Estimated by a model fitted to DFT

AuSn(0001)/TmAu(111); surrogate r²SCAN+rVV10; work of separation W_sep 2.91 J/m²
cubic BN(110)/Na₂Te(110); surrogate r²SCAN+rVV10; work of separation W_sep 0.58 J/m²